# Surrogate-model predictions for real and hypothetical materials (not first-principles results)

When 2L-CaCl₂O₄ is calculated with ML-r2SCAN+rVV10 (remark: this method failed a lab check), the work of separation is 0.309 J/m².
When bilayer Cu3S2O6Br2 is calculated with ML-r2SCAN+rVV10 (remark: this method failed a lab check), the work of separation is 0.246 J/m².
We ran ML-r2SCAN+rVV10 on bilayer Nb2Te3 (remark: this method failed a lab check) and found that its work of separation is 0.369 J/m².
When 2L-TaNi₂Te₂ is calculated with ML-r2SCAN+rVV10 (remark: this method failed a lab check), the work of separation is 0.371 J/m².